# Values estimated by a neural network (not calculations)

When the rhombohedral KSmS$_{2}$(10$\bar{1}$4)/cubic NaCl(100) heterojunction is calculated with ML-r²SCAN+rVV10 with HSE06 band edges (remark: 4f levels left out), the VBO (KSmS$_{2}$ − NaCl) is 2.42 eV.
When CuAu(101)/V-terminated V$_{3}$Si(001) (A15 type) is calculated with ML-r²SCAN+rVV10 (remark: this method failed a lab check), the work of separation is 3.36 J m-2.
We ran ML-r²SCAN+D4 on CaZnPt$_{2}$O$_{6}$ (Cmmm, no. 65) and found that its G-modulus is 63 GPa.
We ran ML-r²SCAN+rVV10 on C15H16N5O3 (P-1) and found that its estimated energy gap is 2.30 eV.
We ran ML-r²SCAN+rVV10 on CoAl(110) on ReO3(110) (rhenium trioxide structure) (remark: this method failed a lab check) and found that its work of separation is 1.57 J m-2.
When amorphous magnesium-germanium-sulfur (8 at.% Mg, 18 at.% Ge and 74 at.% S) is calculated with ML-r2SCAN meta-GGA (remark: a learned potential made the glass), the DC dielectric constant is 6.14.
When the (1 0 0) surface plane of GaRuO$_{4}$ (P2$_{1}$/c, no. 14) (from the bulk band edges) is calculated with ML-r2SCAN meta-GGA, the ionisation energy is 7.20 eV.
We ran ML-r2SCAN meta-GGA on amorphous SiO$_{2}$/HfO$_{2}$ with a mixed-oxide dipole layer (75% Sm, 25% Ce) (remark: a learned potential made the glass; this method failed a lab check; the HfO2 is largely crystalline) and found that its change in threshold voltage is -0.492 V.
We ran ML-r2SCAN meta-GGA on Mg6V3Cu3Mo2O24 (P-1) and found that its ΔH$_{f}$ is -2.23 eV/atom.
When a Si$_\text{P}$ center in YP$_{5}$ (P2$_{1}$/m, no. 11) is calculated with ML-r²SCAN with HSE06 band edges (remark: further charges may be stable), the charge-state transition level (0/-) referenced to the VBM is 0.20 eV.
When ordered Mg$_{0.5}$Cd$_{0.5}$Pd (P4/mmm, no. 123) is calculated with ML-DFT (PBEsol), the K$_{0}$ is 121 GPa.
When Na$_{6}$GaAs$_{3}$ (Imm2, no. 44) is calculated with ML-r2SCAN meta-GGA, the K$_{0}$ is 27.4 GPa.
We ran ML-r2SCAN meta-GGA on a-Si$_{15.5}$La$_{11.3}$Ti$_{8.5}$O$_{64.8}$ (remark: a learned potential made the glass) and found that its DC dielectric constant is 14.1.
We ran an ML model of a dielectric-dependent hybrid + spin-orbit coupling on the Ba$_{0.5}$Pb$_{0.5}$Hf$_{0.25}$Sn$_{0.75}$O$_{3}$–BaTi$_{0.25}$Ge$_{0.75}$O$_{3}$ heterointerface grown on NaSbO$_{3}$(001) (remark: this method failed a lab check) and found that its CBO (BaTi$_{0.25}$Ge$_{0.75}$O$_{3}$ − Ba$_{0.5}$Pb$_{0.5}$Hf$_{0.25}$Sn$_{0.75}$O$_{3}$) is -0.86 eV.
When Na$_{2}$PbSe$_{2}$S$_{6}$ (P$\bar{3}$, no. 147) is calculated with ML-r²SCAN+rVV10 (remark: without LO-TO splitting), the maximum zone-center phonon frequency (no LO-TO splitting) is 405 1/cm.
When 1L WSSe (Se side down) contacted by Sb(0001) is calculated with ML-r²SCAN+rVV10, the rigid work of separation is 0.25 J m-2.